# Surrogate-model predictions

With ML-TASK, we obtain for SrMg2O3 [Pmm2] an estimated electronic band gap of 4.65 eV.
With ML-DFT (r2SCAN), we obtain for Hf5Sc3 [P4/mmm] an estimated electronic band gap of 0.00 eV.
Calculations on Ra2Sr2Mn2Ni9Ru9 [Cmm2] with ML-DFT (r2SCAN) yield an estimated electronic band gap of 0.00 eV.
With ML-DFT (r2SCAN), we obtain for ordered PdSe0.25S1.75 [R3] an estimated electronic band gap of 0.00 eV.
Calculations on Ta4Co3 [Pm-3m] with ML-DFT (r2SCAN) yield an estimated electronic band gap of 0.00 eV.
With ML-DFT (r2SCAN), we obtain for ZrNb2C2 [P-3m1] an estimated electronic band gap of 0.00 eV.
With ML-r2SCAN+rVV10, we obtain for Y3Sc6TeAs6Se2 [P-6m2] an estimated electronic band gap of 0.00 eV.
With ML-DFT (r2SCAN), we obtain for LiCe5N4 [C2/m] an estimated electronic band gap of 0.00 eV.
Calculations on SrMnF6 [R-3] with ML-r2SCAN+U yield an estimated electronic band gap of 3.94 eV.
With ML-r2SCAN+rVV10, we obtain for RbAsH2I8 [P-1] an estimated electronic band gap of 1.01 eV.
Calculations on KHgZnCl5 [C2/c] with ML-r2SCAN+rVV10 yield an estimated electronic band gap of 2.82 eV.
Calculations on AlTc2 [P63/mmc] with ML-DFT-PBEsol yield an estimated electronic band gap of 0.00 eV.
With ML-rev-vdW-DF2, we obtain for GaSb7(AsO4)8 [Cm] an estimated electronic band gap of 2.73 eV.
Calculations on Li2ZrTiRhIrGeSi [R3m] with ML-r2SCANh yield an estimated electronic band gap of 2.00 eV.
Calculations on Ru11Sb8 [Pnma] with ML-DFT (r2SCAN) yield an estimated electronic band gap of 0.00 eV.
With ML-r2SCAN+U, we obtain for DySrPtO4 [I-42m] (remark: 4f levels left out) an estimated electronic band gap of 0.00 eV.